Neural-network predictions for real and hypothetical materials (not calculations):

At the ML-r2SCAN level, Ge (111) contacted by Zr2Ag shows an energy per unit interface area of -1.17 J/m^2. According to ML-r2SCAN, RaSi3WO10 (space group Cmc2_1, No. 36) has an electron effective mass m* of 4.7 m_e. At the ML-r2SCAN level, Tb2GaSi2 (space group Immm, No. 71) (remark: 4f levels left out) shows an estimated electronic band gap of 0.00 eV. At the ML-r2SCAN level, Ni5V3 (space group Cmmm, No. 65) shows a shear modulus μ of 87 GPa. At the ML-r²SCAN+rVV10 level, C8H7N3O3 (space group Cc) shows an electron effective mass m* of 6.9 m_e. At the ML-r2SCAN level, FeOSe (space group P2_1/c, No. 14) (remark: without LO-TO splitting) shows a maximum zone-center phonon frequency (no LO-TO splitting) of 453 cm⁻¹. At the ML-HSE06 + SOC level, the AlP/In0.0625Al0.9375P0.5625Sb0.4375 heterojunction, strained to In0.625Al0.375As (001) (remark: this method failed a lab check) shows a valence-band offset (AlP minus In0.0625Al0.9375P0.5625Sb0.4375) of -0.49 eV. According to ML-r2SCAN, NbFeRh6 (space group P4/mmm, No. 123) has a Drude plasma frequency of 4.91 eV.